Estimates for ideal, clean interfaces

crystal; method; remark; result
PbFCl-type CaHBr(001) covered by tetragonal Y2BiO2(001); ML-estimated r²SCAN+rVV10; this method failed a lab check: work of separation; work of separation per unit area 0.47 J m-2
tetragonal InGaSb2(100) [zincblende (110)] covered by trigonal ZrS2(0001); ML-estimated r²SCAN+rVV10; -; work of separation per unit area 0.27 J m-2
perovskite GdScO3(001) covered by sillenite Bi12GeO20(110); ML-estimated r²SCAN+rVV10; -; work of separation per unit area 1.13 J m-2
Sr(001) on TaSi2(11−21) (C40 structure); ML-estimated r²SCAN+rVV10; this method has passed no lab check, and failed one on pairs that react; interface separation energy 1.6 J m-2
chalcopyrite ZnSnSb2(110) covered by fcc Ni(110); ML-estimated r²SCAN+rVV10; this method failed a lab check: work of separation; work of separation per unit area 2.9 J m-2
columbite MgNb2O6(100) covered by hexagonal La(0001); ML-estimated r²SCAN+rVV10; this method failed a lab check: work of separation; work of separation per unit area 1.57 J m-2
Fm-3m Al(110) on Cmcm ScGe2(010); ML-estimated r²SCAN+rVV10; -; work of separation per unit area 2.15 J m-2
cubic ScAl3(111) covered by tetragonal SrNb4O6(001); ML-estimated r²SCAN+rVV10; -; work of separation per unit area 1.23 J m-2
tetragonal BAsO4(100) covered by hexagonal NbSi2(10-10); ML-estimated r²SCAN+rVV10; this method failed a lab check: work of separation; work of separation per unit area 1.86 J m-2
Pca21 HfO2(210) on C2/c Ta2O5(100); ML-estimated r²SCAN+rVV10; -; work of separation per unit area 2.09 J m-2
Fm-3m Cu(111) on P3121 B2O3(01-11); ML-estimated r²SCAN+rVV10; this method failed a lab check: work of separation; work of separation per unit area 0.38 J m-2
cubic NiAl(110) covered by rhombohedral HgIn(01-12); ML-estimated r²SCAN+rVV10; -; work of separation per unit area 1.67 J m-2
orthorhombic Rb2ZnCl4(011) covered by hexagonal Co(10-10); ML-estimated r²SCAN+rVV10; this method failed a lab check: work of separation; work of separation per unit area 0.63 J m-2
trigonal Ho2O2Se(01-11) covered by monoclinic Pd5B2(100); ML-estimated r²SCAN+rVV10; this method failed a lab check: work of separation; work of separation per unit area 1.28 J m-2
Im-3m Mo(110) on I-4 Ti3Ge(110); ML-estimated r²SCAN+rVV10; -; work of separation per unit area 4.18 J m-2
rock-salt NdS(100) covered by tetragonal CoPt(101); ML-estimated r²SCAN+rVV10; -; work of separation per unit area 2.08 J m-2
1T'-MoTe2(001) covered by orthorhombic HfSi2(010); ML-estimated r²SCAN+rVV10; -; work of separation per unit area 1.36 J m-2
rutile-structured GeO2(110)–Ag(001) interface; ML-estimated r²SCAN+rVV10; this method failed a lab check: a work of adhesion's change between two substrates; interface separation energy 1.09 J m-2
orthorhombic YFeO3(110) covered by fcc Au(111); ML-estimated r²SCAN+rVV10; this method failed a lab check: work of separation; work of separation per unit area 0.92 J m-2
hexagonal NbAu2(10-11) covered by hexagonal TaSi2(10-10); ML-estimated r²SCAN+rVV10; -; work of separation per unit area 3.27 J m-2
I41/amd Sn(101) on P21/m TaS3(10-1); ML-estimated r²SCAN+rVV10; -; work of separation per unit area 0.4 J m-2
Na2O(111)–Pt(111) interface; ML-estimated r²SCAN+rVV10; this method failed a lab check: a work of adhesion's change between two substrates; interface separation energy 0.83 J m-2
hexagonal Pd2Ge(10-10) covered by hexagonal TaS2(0001); ML-estimated r²SCAN+rVV10; -; work of separation per unit area 1.23 J m-2
tetragonal Ba4As2O(001) covered by CsCl-type TmTl(110); ML-estimated r²SCAN+rVV10; this method failed a lab check: work of separation; work of separation per unit area 0.94 J m-2